Surrogate-model predictions

When P atom at an interstitial site, q = +1 in HfO2 in Pca21 (polar orthorhombic) is calculated with ML-predicted r2SCAN, the migration barrier is 1.04 eV.